Approximate values: calculated results with some random noise added.

We consider single-layer MoSe₂/In (001), for which the approximate r²SCAN+rVV10 work of separation without relaxation is about 0.27 J/m2.
[approximate r²SCAN+rVV10] The work of separation without relaxation for single-layer MoSSe (Se side down)/Al (111) is 0.12 J/m2.
For Mo3Cu on amorphous ZrO2 (remark: a learned potential made the glass), we find the approximate r2SCAN ideal work of separation with unrelaxed surfaces to be 2.6 J/m2.
For the ideal work of separation with unrelaxed surfaces of Ti₃V on top of a-HfO₂ (remark: a learned potential made the glass), approximate r2SCAN yields about 4.3 J/m2.
Approximate r²SCAN+rVV10 | single-layer PdSe₂/RuAl (110) (remark: the sheet didn't stay whole) | work of separation without relaxation | 4.71 J/m2
Approximate r2SCAN predicts the ideal work of separation with unrelaxed surfaces for RuSn on amorphous SiO2 (remark: a learned potential made the glass) to be 0.08 J/m2.
The work of separation without relaxation obtained with approximate r²SCAN+rVV10 for single-layer HfSe₂/Re (0001) is about 1.09 J/m2.
Method: approximate r2SCAN; property: ideal work of separation with unrelaxed surfaces; structure: CoIr on top of a-HfO₂ (remark: a learned potential made the glass); value: 2.15 J/m2.
